Neural-network predictions.

When In3CuPd4 (I4/mmm) is calculated with ML-r²SCAN, the spectral width of the indefinite-permittivity range is 0.000 eV. We ran ML-r²SCAN+rVV10 on MoBiS2 (P6_3/mmc) and found that its spectral width of the indefinite-permittivity range is 0.775 eV. We ran ML-r²SCAN on Pt3Ge2Al (Cmcm) and found that its spectral width of the indefinite-permittivity range is 0.000 eV. We ran ML-r²SCAN on Pt2Ru3Ir2NiGa3Ti (R3m) and found that its spectral width of the indefinite-permittivity range is 0.000 eV.